Na₃AlBiAs(010) (Ima2) / ML-r2SCAN+rVV10 / ionization energy: 2.81 eV
Mg₂ZnCo₇Si₁₆Sn₂ (P4/mmm) / ML-r2SCAN / E_form: -0.20 eV/atom
CsKUCr₂S₆ (P2₁) / ML-r2SCAN and r2SCAN+rVV10 / static relative permittivity: 11.3
C2H6N8O4 (P-1), (011) surface, from the bulk band edges / ML-HSE06 / ionization energy: 7.72 eV